Machine-learning estimates, not calculations

Crystal & Case & Theory & Remark & E(0/-1) − E_VBM [eV] \\
\hline
monoclinic HfO2 & Nb on Hf's site next to interstitial F & surrogate HSE06 & shallow levels aren't counted & 3.97 \\